Estimates, from a fitted model

Each compound, then its ML-estimated refractive index
Li<sub>2</sub>Ca<sub>2</sub>Hf<sub>2</sub>Mo<sub>3</sub>O<sub>16</sub> is 1.93
Pb0.2Sr0.8ClF is 1.72
N<sub>2</sub>H<sub>12</sub>CuI<sub>4</sub>O<sub>2</sub> is 1.85
Ca3Fe2Si3S12 is 2.26
K<sub>0.8</sub>Ag<sub>0.2</sub>AlGeO<sub>4</sub> is 1.60
Al<sub>2</sub>SbAs<sub>3</sub> is 3.91
Ba4HfP4 (space group P-43n) is 3.03
RbPt<sub>0.01</sub>Co<sub>0.99</sub>Cl<sub>3</sub> is 1.69